ML-r2SCAN gives monoclinic La5Se5S2 (#12) a reflectance (550 nm) of 21.6 %.
ML-r2SCAN gives monoclinic Ta8HfIr2 (#12) a reflectance (550 nm) of 59.5 %.
ML-r2SCAN predicts that rhombohedral Mg4InAgNi2 (#166) has a reflectance (550 nm) of 65.5 %.
ML-r2SCAN predicts that rhombohedral V3ZnGa3 (#166) has a reflectance (550 nm) of 50.5 %.
ML-r2SCAN predicts that trigonal Sc4In2CN (#164) has a reflectance (550 nm) of 47.6 %.
ML-r2SCAN gives orthorhombic InRhGa2 (#63) a reflectance (550 nm) of 53.4 %.
ML-r2SCAN gives hexagonal Mo3SiC2 (#194) a reflectance (550 nm) of 57.1 %.
ML-r2SCAN gives Pt4S3Ga (I4/mmm) a reflectance (550 nm) of 49.3 %.